Estimates for ideal, clean interfaces

Calculations on RuAl2 (001)/PbBr2 (001) with surrogate r²SCAN+rVV10 yield a work of interfacial separation of 0.88 J/m^2. With surrogate r²SCAN+rVV10, we obtain for Ta2B (001)/Rh (110) a work of interfacial separation of 5.9 J/m^2.